| crystal | theory | remark | zero-frequency dielectric constant |
|---|---|---|---|
| amorphous Te78Al11Y11 oxide | ML-r2SCAN | a learned potential made the glass | 18.2 |
| amorphous tellurium bismuth silicon oxide (Te0.76Bi0.14Si0.1O1.93) | ML-r2SCAN | a learned potential made the glass | 20.9 |